# Learned estimates of DFT results

Compound; Symmetry; System; Functional; Ionization energy [eV]
hexagonal BaPdO3; P63mc; (21-30)-oriented surface, from the bulk band edges; ML-DFT (r2SCAN); 5.28
monoclinic CaB2S3O13; P21/m; (113)-oriented surface, from the bulk band edges; ML-DFT (r2SCAN); 9.11
K2PbThS4; P2/m; (111) surface, from the bulk band edges; ML-hybrid DFT (HSE06); 4.77
La2NiSnO6; R-3; (10-11) surface, from the bulk band edges; ML-hybrid DFT (HSE06); 5.26
monoclinic Mg2V2O7 (magnesium pyrovanadate); C2/c; (11-1)-oriented surface, from the bulk band edges; ML-hybrid DFT (HSE06); 9.18
monoclinic Ba2Si3O8 (dibarium trisilicate); P21/c; (100)-oriented surface, from the bulk band edges; ML-DFT (r2SCAN); 6.49
hexagonal Sr3(BO3)P; P63/mmc; (0001)-oriented surface, from the bulk band edges; ML-hybrid DFT (HSE06); 5.70
tetragonal SrAgSeF; P4/nmm; (001)-oriented surface, from the bulk band edges; ML-hybrid DFT (HSE06); 5.71
monoclinic BeSn(PO4)2; C2; (20-1)-oriented surface, from the bulk band edges; ML-DFT (r2SCAN); 9.23
monoclinic SrHfSiO5; C2/c; (100)-oriented surface, from the bulk band edges; ML-DFT (r2SCAN); 6.78
monoclinic Li3SbTe4; P2/c; (011)-oriented surface, from the bulk band edges; ML-hybrid DFT (HSE06); 5.24
rhombohedral ZnTa2N4; R-3; (3-2-12)-oriented surface, from the bulk band edges; ML-DFT (r2SCAN); 5.83
Sr(OCN)2; C2/c; (100) surface, from the bulk band edges; ML-hybrid DFT (HSE06); 7.07
monoclinic RbAgS3; C2/c; (11-1)-oriented surface, from the bulk band edges; ML-hybrid DFT (HSE06); 4.73
tetragonal PuOS; P4/nmm; (001)-oriented surface, from the bulk band edges; ML-hybrid DFT (HSE06); 6.63
tetragonal ordered SnTe0.5Se1.5; P-4m2; (112)-oriented surface, from the bulk band edges; ML-DFT (r2SCAN); 5.61
SrMgSiS4; P21/m; (010) surface, from the bulk band edges; ML-hybrid DFT (HSE06); 6.81
monoclinic Y2GaAsO6; P21/c; (101)-oriented surface, from the bulk band edges; ML-r2SCAN+U; 5.14
Na2CuO2; Immm; (123) surface, from the bulk band edges; ML-DFT (r2SCAN); 3.65
monoclinic Sr2La2Cr3ScO12; C2/m; (001)-oriented surface, from the bulk band edges; ML-r2SCAN+U; 3.38
LuHfTaN4; P21; (100) surface, from the bulk band edges; ML-DFT (r2SCAN); 4.17
orthorhombic KLiS; Pnma; (001)-oriented surface, from the bulk band edges; ML-hybrid DFT (HSE06); 3.39
tetragonal Ge3TiO5; I4/mcm; (101)-oriented surface, from the bulk band edges; ML-hybrid DFT (HSE06); 5.93
MnPS3; R-3; (0001) surface, from the bulk band edges; ML-hybrid DFT (HSE06); 6.70